Surrogate-model predictions for real and hypothetical materials (not first-principles results)

We ran ML-DFT-r2SCAN on KLaDy4Mg2Si5 (#127) and found that its shear modulus is 43.7 GPa. When KNa3WO5 (#12) is calculated with ML-r2SCAN+rVV10, the shear modulus is 29.0 GPa.